| compound | space group | theory | remark | result |
|---|---|---|---|---|
| Rb<sub>2</sub>Cs<sub>3</sub>LiBr<sub>6</sub> | C2/m | ML-r2SCAN+rVV10 | - | electron effective mass m* 0.4 mₑ |
| GaGeAsSe | P3m1 | ML-r2SCAN+rVV10 | - | electron effective mass m* 0.25 mₑ |
| melt-quenched amorphous C:H (5 at.% H, mass density 2.484 g cm⁻³) | - | ML-r2SCAN+rVV10 | a learned potential made the glass | formation energy per atom 0.6 eV atom⁻¹ |
| Sr<sub>3</sub>SiO<sub>5</sub>(101) with a Hf<sub>3</sub>Te<sub>2</sub>(001) overlayer | - | ML-r2SCAN+rVV10 with HSE06 band edges | this method failed a lab check | Schottky barrier height for electrons 3.3 eV |
| β-Al1.25Ga0.75O3/β-Al0.5Ga1.5O3 on β-Al0.75In0.25GaO3(−201) | - | an ML model of a dielectric-dependent hybrid + spin-orbit coupling | this method failed a lab check | conduction band offset ΔE<sub>c</sub> (positive if lower in the first layer) -0.7 eV |
| CdNb2O6 | P-31m | ML-r2SCAN, quasi-harmonic to first order | - | mean linear thermal expansion coefficient at room temperature from r2SCAN 8 ×10⁻⁶ K⁻¹ |
| TiZn<sub>3</sub>/c-BN(110) | - | ML-r2SCAN meta-GGA | - | interfacial energy per unit area (γ<sub>int</sub>) 3.0 J/m2 |
| amorphous Sb48La40Sr12 oxynitride with 26% N | - | ML-r2SCAN meta-GGA | a learned potential made the glass | estimated band gap including tail states 2.5 eV |